Q: What does ML-r2SCAN+rVV10 give for Cmcm AgCuS(100) on Fd-3m Ge(100) (remark: this method failed a lab check)?
A: The work of separation is 1.27 J/m^2.

Q: What does ML-r2SCAN+rVV10 give for Ca4As2O(101) (I4/mmm) on BaAl2Te4(100) (P4/nbm), lattice match 2 (remark: this method failed a lab check)?
A: The work of separation is 0.46 J/m^2.

Task: estimate the ML-r2SCAN+rVV10 result for ScNbO4(010) (P2/c) on ScTaO4(110) (P2/c) (remark: this method failed a lab check).
Answer: work of separation 1.97 J/m^2

Q: What does ML-r2SCAN+rVV10 give for SrF2(110) (Fm-3m) on GaP(110) (F-43m) (remark: this method failed a lab check)?
A: The work of separation is 0.80 J/m^2.

Q: What does ML-r2SCAN+rVV10 give for KDyS2(10-14) (R-3m) on Ag3PO4(100) (P-43n) (remark: this method failed a lab check)?
A: The work of separation is 1.22 J/m^2.

Task: estimate the ML-r2SCAN+rVV10 result for Pnma Pt2Ge3(001) on Pmmn RuB2(001) (remark: this method failed a lab check).
Answer: work of separation 2.91 J/m^2

Task: estimate the ML-r2SCAN+rVV10 result for TiO(001) (C2/m) on LaOBr(001) (P4/nmm) (remark: this method failed a lab check).
Answer: work of separation 0.53 J/m^2

Q: What does ML-r2SCAN+rVV10 give for P63/mcm Sc5Si3(10-10) on I4/mmm ZrH2(101) (remark: this method failed a lab check)?
A: The work of separation is 2.36 J/m^2.

Task: estimate the ML-r2SCAN+rVV10 result for R-3m RbTbSe2(0001) on Pnma SrGd2O4(100) (remark: this method failed a lab check).
Answer: work of separation 0.72 J/m^2

Q: What does ML-r2SCAN+rVV10 give for P63/mcm Zr5Si3(10-11) on P4/nmm CaHCl(001), fit 2 (remark: this method failed a lab check)?
A: The work of separation is 0.56 J/m^2.

Q: What does ML-r2SCAN+rVV10 give for BeO(0001)A (P63mc) on HfGeO4(001) (I41/a) (remark: this method failed a lab check)?
A: The work of separation is 2.13 J/m^2.

Task: estimate the ML-r2SCAN+rVV10 result for Tc(0001) (P63/mmc) on MoSe2(0001) (P63/mmc) (remark: this method failed a lab check).
Answer: work of separation 1.36 J/m^2

Q: What does ML-r2SCAN+rVV10 give for Sn(100) (I41/amd) on Ba2ZrO4(001) (I4/mmm) (remark: this method failed a lab check)?
A: The work of separation is 0.70 J/m^2.

Task: estimate the ML-r2SCAN+rVV10 result for F-43m YNiSb(110) on Fm-3m CdF2(111) (remark: this method failed a lab check).
Answer: work of separation 1.37 J/m^2

Q: What does ML-r2SCAN+rVV10 give for BaTiF6(10-10) (R-3m) on BaSnO3(100) (Pm-3m) (remark: this method failed a lab check)?
A: The work of separation is 0.74 J/m^2.

Task: estimate the ML-r2SCAN+rVV10 result for YVO4(110) (I41/amd) on AlN(11-20) (P63mc) (remark: this method failed a lab check).
Answer: work of separation 1.56 J/m^2

Q: What does ML-r2SCAN+rVV10 give for Si3N4(10-10) (P31c) on CaSe(100) (Fm-3m) (remark: this method failed a lab check)?
A: The work of separation is 1.23 J/m^2.

Task: estimate the ML-r2SCAN+rVV10 result for Na(100) (Im-3m) on SrF2(111) (Fm-3m) (remark: this method failed a lab check).
Answer: work of separation 0.24 J/m^2

Task: estimate the ML-r2SCAN+rVV10 result for P-3m1 CaI2(0001) on F-43m TiNiSn(110) (remark: this method failed a lab check).
Answer: work of separation 0.34 J/m^2

Q: What does ML-r2SCAN+rVV10 give for BaSe(100) (Fm-3m) on AlInN2(100) (Pmc21) [wurtzite (11-20)] (remark: this method failed a lab check)?
A: The work of separation is 0.84 J/m^2.

Q: What does ML-r2SCAN+rVV10 give for Pd(111) (Fm-3m) on Ga2AsP(100) (P-4m2) [zincblende (110)] (remark: this method failed a lab check)?
A: The work of separation is 2.74 J/m^2.

Q: What does ML-r2SCAN+rVV10 give for P21/c Ba2TiO4(001) on P-3m1 SnS2(0001) (remark: this method failed a lab check)?
A: The work of separation is 0.27 J/m^2.

Task: estimate the ML-r2SCAN+rVV10 result for Sb(0001) (R-3m) on AuSn4(010) (Ccce) (remark: this method failed a lab check).
Answer: work of separation 0.56 J/m^2

Q: What does ML-r2SCAN+rVV10 give for RbSmO2(10-14) (R-3m) on ZrGe2(010) (Cmcm), lattice match 2 (remark: this method failed a lab check)?
A: The work of separation is 1.29 J/m^2.